Estimated by a model fitted to DFT

When the complex formed by Li at an interstitial site and Ga-site Sn in wurtzite GaN (P63mc, hexagonal) is calculated with ML-predicted HSE06, the binding energy (positive if they attract) (Sn_Ga(+1) + Li_i(+1) → Sn_Ga–Li_i(+2)) is -0.45 eV.
We ran ML-HSE06 on the complex formed by Sn at a substitutional site and F at a substitutional site in c-Si and found that its binding energy (positive if they attract) (F_Si(-1) + Sn_Si(0) → F_Si–Sn_Si(-1)) is 0.9 eV.
When As on Si's site next to Y on Si's site in alpha-quartz SiO2 (P3221) is calculated with ML-predicted HSE06, the binding energy (positive if they attract) (Fermi level at the valence band's top) is -0.07 eV.
When the complex formed by N-site Te and Al-site Hf in w-AlN is calculated with ML-predicted HSE06, the binding energy (positive if they attract) (between neutral defects) is 1.47 eV.
We ran ML-estimated HSE06 on the complex formed by In-site Zr and In-site Ca in bixbyite In2O3 (Ia-3, cubic) and found that its binding energy (positive if they attract) (Ca_In(0) + Zr_In(+1) → Ca_In–Zr_In(+1)) is 0.25 eV.
We ran surrogate HSE06 on the complex formed by Ga-site Zr and Zn-site W in InGaZnO4 (P2/m, monoclinic) (alloy in an ordered configuration) and found that its binding energy (positive if they attract) (W_Zn(+2) + Zr_Ga(+1) → W_Zn–Zr_Ga(+3)) is -0.45 eV.
We ran estimated HSE06 on the complex formed by vanadium at an interstitial site and Cu at an interstitial site in 4H-SiC and found that its binding energy (positive if they attract) (Cu_i(+1) + vanadium_i(+2) → Cu_i–vanadium_i(+3)) is -0.39 eV.
We ran surrogate HSE06 on the complex formed by the O self-interstitial and O-site F in corundum (Al2O3) and found that its binding energy (positive if they attract) (F_O(-1) + O_i(-2) → F_O–O_i(-3)) is 1.06 eV.
When Be on Ga's site next to interstitial K in zinc-blende GaAs (F-43m) is calculated with estimated HSE06, the binding energy (positive if they attract) (between neutral defects) is 1.72 eV.
When the complex formed by H at an interstitial site and F at a substitutional site in diamond-cubic Ge (Fd-3m, cubic) is calculated with estimated HSE06, the binding energy (positive if they attract) (F_Ge(+1) + H_i(-1) → F_Ge–H_i(0)) is 2.35 eV.
We ran ML-HSE06 on P on Zn's site next to interstitial Na in wurtzite ZnO (P63mc) and found that its binding energy (positive if they attract) (between neutral defects) is -0.33 eV.
We ran ML-estimated HSE06 on the complex formed by O-site Se and O-site S in B1 MgO and found that its binding energy (positive if they attract) (S_O(+1) + Se_O(+2) → S_O–Se_O(+3)) is 0.94 eV.